Machine-learning estimates, not calculations

At the estimated HSE level, the F interstitial paired with a substitutional Mn impurity at the Hf site (F_i–Mn_Hf) in monoclinic HfO2 (P2_1/c) shows a binding energy (positive if they attract) (Fermi level at the host's own trapped hole's level) of -0.27 eV.
According to ML-estimated HSE, Sb on a lattice site paired with Ag on a lattice site (SbSi–AgSi) in Si-I has a binding energy (positive if they attract) (between neutral defects) of 1.12 eV.
According to estimated HSE, a substitutional F impurity at the O site paired with a substitutional Cu impurity at the Zr site (FO–CuZr) in ordered Hf0.5Zr0.5O2 (Pc) (ordered alloy structure) has a binding energy (positive if they attract) (between neutral defects) of 5.02 eV.
According to surrogate HSE, a substitutional Nb impurity at the Ga site paired with a substitutional Hf impurity at the Ga site (NbGa–HfGa) in wurtzite GaN has a binding energy (positive if they attract) (Fermi level at mid-gap) of -0.75 eV.
According to surrogate HSE, Li on C's site next to Mg on Si's site in 4H-SiC (P63mc) has a binding energy (positive if they attract) (Li_C(-2) + Mg_Si(-2) → Li_C–Mg_Si(-4)) of -1.23 eV.
According to surrogate HSE, the C interstitial paired with a substitutional Mg impurity at the Al site (C_i–Mg_Al) in α-Al2O3 has a binding energy (positive if they attract) (Fermi level at mid-gap) of 0.67 eV.
According to estimated HSE, a substitutional La impurity at the Zr site paired with a substitutional Ba impurity at the Zr site (LaZr–BaZr) in baddeleyite (ZrO2) has a binding energy (positive if they attract) (between neutral defects) of 0.63 eV.
According to ML-predicted HSE, Sr on In's site next to Zr on In's site in bixbyite In2O3 (Ia-3) has a binding energy (positive if they attract) (between neutral defects) of 2.54 eV.